Estimates, from a fitted model

For each compound: ML-estimated Youngs modulus [GPa]; ML-estimated Debye temperature Θ_D [K]; ML-estimated thermal conductivity [W/m·K]
Ti0.39Nb0.03Ni0.116Ir0.464C, 280 446 11.6
Zr0.8Ta0.2C0.94, 440 654 30.7
Al0.8Ir6.32Mo0.0088W0.8712, 510 394 36.5
Co4Hf8Ce2Si11Ge, 240 386 4.52
Zr9Sn4C5, 210 429 28.3
B0.06C0.94, 562 1468 244
In4Ir3S12, 90 263 3.99
Al0.16Ru4.84Y, 210 334 17.0
Pd2TiMgSb2, 110 278 2.82
ReNbS2O8, 80 336 3.45
Eu0.45Dy0.55NbO4 (P2/c, #13), 170 422 3.16
Ge2Cl2O3, 31 230 2.86
Rh3Si (Pm-3n, #223), 250 362 13.4
Ti0.3Ta0.7C, 527 661 43.3
Sc1.3Yb0.7Si2O7, 200 587 5.1
Sn0.87In0.13Bi2Te4, 46 151 0.68
SnBaN2, 100 308 6.3
Zr11Hf5C7N8, 420 591 45.1
In10Co4Cl19, 26 174 0.89
samarium digermanate, 150 439 2.56
Zr0.4La0.6O1.926, 200 475 3.07
Co4Nb4Ge7, 250 426 9.7
ZrGe4Cu6, 150 342 14.4
CaSr2P2, 60 283 2.45
V2HfTe7, 41 166 2.95
Hf2Zr3C3O2, 320 498 23.8
Sc2Fe17, 180 415 17.7
TbCo4.15Ni0.85, 150 339 19.6
Mo2MnO5, 160 443 6.0
Ta0.54Fe0.3Al0.1552Sn0.0048, 250 335 7.9
Hg12FeN2Cl8, 27 118 0.54
W3Hf2Mo3N2, 340 381 27.2